amorphous SiAlYON (18.9 at.% Si, 10.2 at.% Al, 8.7 at.% Y, 54.1 at.% O and 8.1 at.% N) was studied in ML-r²SCAN with HSE06's shift (remark: a learned potential made the glass; this method failed a lab check), where its predicted Tauc gap equals 5.5 eV.
Within ML-r²SCAN with HSE06's shift, amorphous Si77Mo12Te11 oxynitride with 66% N (remark: a learned potential made the glass; this method failed a lab check) is found to have a predicted Tauc gap of 3.2 eV.
amorphous Zr3As2 was studied in ML-r²SCAN with HSE06's shift (remark: a learned potential made the glass; this method failed a lab check), where its predicted Tauc gap equals 2.8 eV.
Within ML-r²SCAN with HSE06's shift, amorphous Bi72Te28 oxide (remark: a learned potential made the glass; this method failed a lab check) is found to have a predicted Tauc gap of 3.3 eV.
amorphous As-Ge-S (33 at.% Ge and 31 at.% S, balance As) was studied in ML-r²SCAN with HSE06's shift (remark: a learned potential made the glass; this method failed a lab check), where its predicted Tauc gap equals 0.9 eV.
Within ML-r²SCAN with HSE06's shift, amorphous niobium germanium oxide (Ge/(Nb+Ge) = 0.49) (remark: a learned potential made the glass; this method failed a lab check) is found to have a predicted Tauc gap of 4.6 eV.
Within ML-r²SCAN with HSE06's shift, amorphous HfAlON (24.9 at.% Hf, 17.3 at.% Al, 22 at.% O and 35.8 at.% N) (remark: a learned potential made the glass; this method failed a lab check) is found to have a predicted Tauc gap of 3.4 eV.
Within ML-r²SCAN with HSE06's shift, amorphous S-Ge-Te-Sb (31 at.% Ge, 28 at.% Te and 7 at.% Sb, balance S) (remark: a learned potential made the glass; this method failed a lab check) is found to have a predicted Tauc gap of 0.9 eV.